These calculated values have been blurred a little, so none is exact

CaF2, interstitial S atom in charge state -2, fluorite-type
functional: approximate r2SCAN
remark: r2SCAN's barrier changed by -0.87 eV from the smaller supercell to the larger, so it may not be converged in the cell's size; In r2SCAN a form with the displaced host atom further from the guest, or the host further rearranged, lies up to 0.8 eV below the lowest compact form; The lowest form's or the saddle's largest moves, in the smaller cell and then in HSE06, add up to over 0.8 Å, so HSE06's value is less sure
hopping barrier for long-range diffusion (within the (1 1 1) plane): 0.49 eV